Estimated by a model fitted to DFT

When Cu(100)/NbRh3(110) is calculated with ML-predicted r2SCAN+rVV10, the work of separation per unit area is 3.52 J m⁻².
We ran ML-predicted r2SCAN+rVV10 on Ir(110)/Pd3Sn(110) and found that its work of separation per unit area is 4.95 J m⁻².
We ran ML-predicted r2SCAN+rVV10 on TaIr3(100)/FeAs2(010) (remark: this method failed a lab check: work of separation) and found that its work of separation per unit area is 3.37 J m⁻².
When NbAs2(001)/ZnSiN2(010) is calculated with ML-predicted r2SCAN+rVV10 (remark: this method failed a lab check: work of separation), the work of separation per unit area is 1.98 J m⁻².
We ran ML-predicted r2SCAN+rVV10 on Pm-3m NbO(100) on P4/mbm V3B2(110) and found that its work of separation per unit area is 4.89 J m⁻².
When Mo3Ga(110)/TaGe2(10-10) is calculated with ML-predicted r2SCAN+rVV10, the work of separation per unit area is 4.87 J m⁻².
When AlB2-type YSi2(11-20)/MgI2(0001) is calculated with ML-predicted r2SCAN+rVV10 (remark: this method failed a lab check: work of separation), the work of separation per unit area is 0.32 J m⁻².
When TaS2(0001)/V3Sb(111) is calculated with ML-predicted r2SCAN+rVV10, the work of separation per unit area is 2.48 J m⁻².
When Pm-3m TiRe(100) on Pnma Cr3C(010) is calculated with ML-predicted r2SCAN+rVV10, the work of separation per unit area is 6.64 J m⁻².
When LaN(100)/MgO(100) is calculated with ML-predicted r2SCAN+rVV10, the work of separation per unit area is 0.57 J m⁻².
When ZrSi2(001)/HfMo2(110) is calculated with ML-predicted r2SCAN+rVV10, the work of separation per unit area is 4.32 J m⁻².
When Cu(100)/CuBr(100) is calculated with ML-predicted r2SCAN+rVV10 (remark: this method failed a lab check: work of separation), the work of separation per unit area is 1.3 J m⁻².